Machine-learning estimates, not calculations

ML-estimated r2SCAN+rVV10 gives a TiSi$_2$(021) [Cmcm]/SrCN$_2$(11-20) [R-3m] stack (remark: this method failed a lab check: work of separation) a work of separation of 0.9 J/m².
ML-estimated r2SCAN+rVV10 gives a Cr(111) [Im-3m]/MgI$_2$(0001) [P-3m1] stack (remark: this method failed a lab check: work of separation) a work of separation of 0.4 J/m².